According to ML-r²SCAN, La3NiSiS7 (P1) has an effective mass of electrons of 8.8 m_e.
At the ML-r2SCAN+rVV10 level, CsLiGeBr4 (I4mm) shows an effective mass of electrons of 0.28 m_e.